Formula, Space group, System, Theory, Remark, Result
fluorite-type HgF2 (110)/cubic BaO (100) stack, -, -, ML-r2SCAN+rVV10 with HSE06 band edges, -, ΔE_v (HgF2 relative to BaO) -1.89 eV
NdNiAs2, P4/nmm, -, ML-DFT-r2SCAN, 4f levels left out, estimated energy band gap 0.00 eV
IrSbO3, R-3, -, ML-r2SCAN+rVV10, -, E_f -1.02 eV atom⁻¹
Hf2AsSb3, P-4m2, (0 0 1)-oriented surface, an ML model of the study of adsorption in HSE06 (starting from r2SCAN's structures), -, E_ad of H using HSE06 -0.13 eV
KPb2Br5, I4/mcm, -, ML-DFT-HSE06, -, high-frequency dielectric constant ε_∞ 4.55
Nb2Mg3O8, Cmce, "v_{Nb}^0, Nb-rich", ML-DFT-r2SCAN, -, formation energy E_f 14.18 eV
crystalline TiAlN2 on amorphous SiO2, -, -, ML-DFT-r2SCAN, a learned potential made the glass, unrelaxed work of adhesion 1.21 J/m2
In4Th12Sb5N15, P4/ncc, -, ML-DFT-r2SCAN, -, static ε_r 33.8
monolayer WS2 on HfTe2, -, -, ML-r2SCAN+rVV10 with HSE06 band edges, this method failed a lab check, electron injection barrier 1.06 eV
Pd3NbTa4, P4/mmm, -, ML-DFT-r2SCAN, -, estimated energy band gap 0.00 eV
Zr8Sn3GePb4O32, P-1, "(0 1 0)-oriented surface, from the bulk band edges", ML-DFT-r2SCAN, -, E_vac − E_VBM 7.42 eV
Th2LiKO5, Cmmm, -, ML-DFT-r2SCAN, -, direction-averaged coefficient of linear thermal expansion (CLTE) at 300 K 13.5 ppm/°C